ML-r2SCAN gives Pr4Ta2O11 (P-1) a total infrared intensity of 19300 km/mol.